Task: estimate the ML-HSE06 hybrid DFT result for S vacancy in HfS2 [P63mc] (remark: further charges may be stable).
Answer: (+1/0) thermodynamic transition level above the valence band edge 1.83 eV

Task: estimate the ML-r2SCAN with HSE06 band edges result for V on Th's site in ThMo6Se2S6 [P-1] (remark: further charges may be stable).
Answer: (+1/0) thermodynamic transition level above the valence band edge 0.16 eV